Output of a DFT surrogate for known or invented materials (not first-principles results)

C₁₃H₁₃O₅PW in P1̄, no. 2, P–W antisite pair, charge: 0 / ML-r²SCAN / formation energy of a close antisite pair 2.11 eV
Cs12Cd3Hg3As5P12 in R3m, Cd and Hg on each other's sites, charge: 0 / ML-r²SCAN+rVV10 / formation energy of a close antisite pair 0.01 eV
InMn₃Al₄O₁₂ (indium manganese aluminum oxide) in C2/m, no. 12, Al–Mn antisite pair, charge: 0 / ML-r²SCAN+U / formation energy of a close antisite pair 0.67 eV
Ni-Rh-Al compound Ni₄RhAl₅ in P4/mmm, no. 123, Ni–Rh antisite pair, charge: 0 / ML-r²SCAN / formation energy of a close antisite pair 0.01 eV
Sc-Ni-Mg compound ScNi₄Mg in F4̄3m, no. 216, Sc–Mg antisite pair, charge: 0 / ML-r²SCAN / formation energy of a close antisite pair 0.19 eV
Cu₃Ge₅P₆ in I4̄3m, no. 217, Cu–Ge antisite pair, charge: 0 / ML-r²SCAN+rVV10 / formation energy of a close antisite pair 1.72 eV
Hg₃MnMg₃Ca₁₄As₁₄ in Ibam, no. 72, Mn–Ca antisite pair, charge: 0 / ML-r²SCAN+rVV10 / formation energy of a close antisite pair 1.33 eV
TmRhN₂ (thulium rhodium nitride) in Im3̄m, no. 229, Rh–Tm antisite pair, charge: 0 / ML-r²SCAN / formation energy of a close antisite pair 4.03 eV
neodymium cuprate in Cmce, no. 64, Nd–Cu antisite pair, charge: 0 / ML-r²SCAN / formation energy of a close antisite pair 3.26 eV
ditantalum silicide in I4/mcm, no. 140, Si–Ta antisite pair, charge: 0 / ML-r²SCAN / formation energy of a close antisite pair 4.92 eV
LiPdH₂ (lithium palladium hydride) in P4/mmm, no. 123, H–Pd antisite pair, charge: 0 / ML-r²SCAN / formation energy of a close antisite pair 1.60 eV
ordered InSb₀.₅As₀.₅ in I4̄2d, no. 122, As–Sb antisite pair, charge: 0 / ML-r²SCAN+rVV10 / formation energy of a close antisite pair -0.01 eV
Cu₂HgSnSe₄ (copper mercury tin selenide) in I4̄2m, no. 121, Cu–Hg antisite pair, charge: 0 / ML-r²SCAN / formation energy of a close antisite pair 0.21 eV
Ti₂SnO₆ (titanium tin oxide) in P3̄1m, no. 162, Sn–Ti antisite pair, charge: 0 / ML-r²SCAN+U / formation energy of a close antisite pair -0.08 eV
Rb4Cu2B4As3P3 in P1, B and As on each other's sites, charge: 0 / ML-r²SCAN / formation energy of a close antisite pair 2.71 eV
La-Ru-Ir compound La₂RuIr₅ in P3̄m1, no. 164, Ru–La antisite pair, charge: 0 / ML-r²SCAN / formation energy of a close antisite pair 3.32 eV
TiFe4 in I4/m, Fe and Ti on each other's sites, charge: 0 / ML-r²SCAN / formation energy of a close antisite pair 0.19 eV
WRuB₄ (tungsten ruthenium boride) in P6̄m2, no. 187, W–B antisite pair, charge: 0 / ML-r²SCAN / formation energy of a close antisite pair 6.32 eV
Aurivillius-phase calcium bismuth tantalate in Cmc2₁, no. 36, Bi–Ca antisite pair, charge: 0 / ML-r²SCAN / formation energy of a close antisite pair 0.86 eV
Fe-Zn compound FeZn in Cmcm, no. 63, Zn–Fe antisite pair, charge: 0 / ML-r²SCAN / formation energy of a close antisite pair 0.38 eV
Sr2IrO4 in I41/acd, Ir and Sr on each other's sites, charge: 0 / ML-r²SCAN / formation energy of a close antisite pair 4.70 eV
Sr-La-Zn-Pd compound Sr₂LaZn₂Pd₇ in P4̄2₁m, no. 113, Pd–Zn antisite pair, charge: 0 / ML-r²SCAN / formation energy of a close antisite pair 0.77 eV
ordered InSb₀.₂₅P₀.₇₅ in P4̄3m, no. 215, P–Sb antisite pair, charge: 0 / ML-r²SCAN+rVV10 / formation energy of a close antisite pair -0.25 eV
Tm3ScFe4Si2Ge3 in R3, Fe and Ge on each other's sites, charge: 0 / ML-r²SCAN / formation energy of a close antisite pair 1.62 eV